A fitted model's guesses for real and hypothetical materials.

Pr6N3Te4Br (Pnma), (102) surface by ML-r²SCAN (remark: 4f levels left out) -> predicted forbidden gap width at the crystal surface 0.53 eV
Cs₃Nb₂F₉ (P6₃/mmc), (101̄1) surface plane by ML-r²SCAN+rVV10 -> predicted forbidden gap width at the crystal surface 1.12 eV